- SrSmPt8 (#139): ML-r2SCAN resistivity at 300 K 27.5 μΩ cm
- PdZnAl3 (#5): ML-PBEsol resistivity at 300 K 13.0 μΩ cm
- TaRuRhPt (#194): ML-r2SCAN resistivity at 300 K 15.3 μΩ cm
- YNi2Au3 (#191): ML-PBEsol resistivity at 300 K 19.3 μΩ cm
- Fe4Cu7As2Pd6 (#10): ML-r2SCAN resistivity at 300 K 18.8 μΩ cm
- niobium subcarbide (#162): ML-r2SCAN resistivity at 300 K 38.1 μΩ cm
- HoScTi8C4N4 (#146): ML-r2SCAN resistivity at 300 K 37.9 μΩ cm
- Sr6GaN (C2/m): ML-PBEsol resistivity at 300 K 53 μΩ cm
- Sc3GaN4 (#221): ML-r2SCAN resistivity at 300 K 42.5 μΩ cm
- Ti2Tl2N (#194): ML-PBEsol resistivity at 300 K 23.4 μΩ cm
- NbRuB2 (#38): ML-r2SCAN resistivity at 300 K 33.3 μΩ cm
- V4RuRh4 (#139): ML-r2SCAN resistivity at 300 K 43.0 μΩ cm
- Zr5TiN6 (P-3m1): ML-PBEsol+SOC resistivity at 300 K 17.9 μΩ cm
- Co6IrPt5 (#25): ML-r2SCAN resistivity at 300 K 10.3 μΩ cm
- Pd5Cu2Al (#65): ML-r2SCAN resistivity at 300 K 6.2 μΩ cm
- ErCo2Si2 (#139): ML-r2SCAN resistivity at 300 K 12.8 μΩ cm
- TiMn2 (#191): ML-r2SCAN resistivity at 300 K 36.3 μΩ cm
- Rh6IrS5 (#12): ML-PBEsol resistivity at 300 K 36.4 μΩ cm
- Si5Zn3 (#65): ML-r2SCAN resistivity at 300 K 20.6 μΩ cm
- Ta3Pd10Rh9Pb6 (#221): ML-r2SCAN resistivity at 300 K 65 μΩ cm
- Y2SbS (Cmcm): ML-PBEsol resistivity at 300 K 38.7 μΩ cm
- SrCd3 (#63): ML-r2SCAN resistivity at 300 K 24.2 μΩ cm
- Sr3CaNi20B8 (#121): ML-r2SCAN resistivity at 300 K 29.6 μΩ cm
- MnCoAl5 (#123): ML-r2SCAN resistivity at 300 K 13.4 μΩ cm
- TaTi11Co6W4C (#166): ML-r2SCAN resistivity at 300 K 73 μΩ cm
- BaZn3SnSb11Rh15 (#193): ML-r2SCAN resistivity at 300 K 52 μΩ cm
- IrRhBi (#62): ML-PBEsol resistivity at 300 K 62 μΩ cm
- Mg3V6Zn15Ag18Pd14 (#156): ML-r2SCAN resistivity at 300 K 37.2 μΩ cm
- Y9Al21Co4Ni7 (#174): ML-r2SCAN resistivity at 300 K 63 μΩ cm
- V2Hf (#164): ML-r2SCAN resistivity at 300 K 106 μΩ cm
- HfRuRhGa (F-43m): ML-r2SCAN resistivity at 300 K 14.5 μΩ cm
- MnZnAs (#189): ML-PBEsol resistivity at 300 K 89 μΩ cm